Provenance: each value below was estimated by a machine-learned model emulating the named method, and none was calculated or measured. Some random noise has been added.

Evaluating the relaxed separation energy per unit area for the interface between Nb(110) and SrO-terminated SrTiO3(001) (cubic perovskite type) containing sulfur at a dose of 6.6e14 cm^-2 (remark: this method failed a lab check: a work of adhesion's change between two substrates) with surrogate r2SCAN+rVV10 gives 0.7 J m⁻².
Applied to phosphorus substituting for Si at the junction of Ca and Si(110) (remark: an idealized interface), surrogate r2SCAN meta-GGA gives the interface segregation energy (lowest-energy interface site minus semiconductor bulk site) as -1.4 eV.
This section concerns zinc on the Si sublattice at the interface of Si(111) with an overlayer of W5Si3 (remark: an idealized interface), whose energy of segregation (dopant at the optimal interface site minus dopant in the semiconductor) in surrogate r2SCAN meta-GGA is -1.7 eV.
Estimated binding energy Eb (> 0 is attractive) for neutral defects for the W_{i}–Sb_{Ge} center in α-quartz germanium dioxide (P3_121) (surrogate HSE06 hybrid DFT): 1.56 eV.
Surrogate HSE06 hybrid DFT puts the binding energy (isolated defects minus complex) for neutral defects for a defect pair of cobalt at a substitutional site and an interstitial vanadium atom in diamond-cubic Ge at 2.74 eV.
The surrogate r2SCAN meta-GGA functional places the segregation energy (dopant energy at the best interface site minus that inside the semiconductor) for one gold atom in an interstitial position where CoSi (FeSi type) meets Si(110) (remark: an idealized interface) at -3.4 eV.
For the best-site segregation energy (interface minus semiconductor interior) of an extra boron atom between lattice sites located at the Si(100)/YGe (CrB type) boundary (remark: an idealized interface), surrogate r2SCAN meta-GGA yields -3.3 eV.
In the case of carbon at an interstitial site at the buried interface of Yb3Ge5-covered Ge(100) (remark: an idealized interface), the bulk-to-interface transfer energy (dopant energy at the best interface site minus that in the semiconductor) from surrogate r2SCAN meta-GGA is -2.7 eV.
The table lists the surrogate HSE06 hybrid DFT interstitial detachment energy (cost of moving the added interstitial far from the cluster, all species neutral) for one fluorine atom in an interstitial position trapped by a dopant-vacancy complex of composition ZnV in Si-I as 3.17 eV.
When TiO2(110) (rutile structure) coated with Ga(010), with a sheet density of 3.5e14 silicon atoms per cm² at the boundary (remark: this method failed a lab check: a work of adhesion's change between two substrates) is treated with surrogate r2SCAN+rVV10, the work of separation (relaxed separated slabs minus the joined interface, per unit area, with the impurity on its preferred side) is 1.3 J m⁻².
Using surrogate r2SCAN meta-GGA, we find that the minimum segregation energy (interface minus semiconductor interior, at the most favourable site) for the palladium interstitial at the junction of W and Si(110) (remark: an idealized interface) is -1.7 eV.
The surrogate HSE06 hybrid DFT functional places the pair binding energy (> 0 is attractive) for neutral defects for the Li–W complex (Li_Si–W_Si) in Si at about 2.5 eV.
Estimated segregation energy (negative when the best interface site is more stable than a site inside the semiconductor) for the Au2Ga/Si(110) heterointerface hosting one carbon atom in place of a host Si atom (remark: an idealized interface) (surrogate r2SCAN meta-GGA): -0.31 eV.
Surrogate r2SCAN meta-GGA | chlorine at an interstitial site at the junction of Y2Au and Si(100) (remark: an idealized interface) | interface segregation energy (lowest-energy interface site minus semiconductor bulk site) | about -6.0 eV
If surrogate HSE06 hybrid DFT is used for F on As's site next to Sb on As's site in zinc-blende AlAs (F-43m), the resulting binding energy (positive if they attract) (between neutral defects) is 1.04 eV.
Note on interstitial molybdenum at the buried interface of Ni5Ga3-covered Si(100) (remark: an idealized interface): segregation energy (negative when the best interface site is more stable than a site inside the semiconductor) with surrogate r2SCAN meta-GGA is -2.5 eV.
In the case of iron at an interstitial site attached to a monovacancy with three P substituted in its first shell in diamond-cubic germanium, the incremental binding energy (separate cluster and interstitial minus the combined complex, all neutral) from surrogate HSE06 hybrid DFT is 3.9 eV.
